Estimates for ideal, clean interfaces

At the surrogate r²SCAN+rVV10 level, P3121 IrGe4(0001) on P63/mmc Zr(0001) shows an interfacial work of separation of 3.9 J/m². At the surrogate r²SCAN+rVV10 level, Rb₂S(111) [Fm3̄m] on a PdF₄(100) [Fdd2] substrate shows an interfacial work of separation of 2.1 J/m². At the surrogate r²SCAN+rVV10 level, Pm-3m NbIr3(110) on P-3m1 MgBr2(0001) (remark: this method failed a lab check: work of separation) shows an interfacial work of separation of 0.5 J/m². According to surrogate r²SCAN+rVV10, SrSn₂As₂(0001) [R3̄m] on a KTbS₂(0001) [R3̄m] substrate (remark: this method failed a lab check: work of separation) has an interfacial work of separation of 0.3 J/m².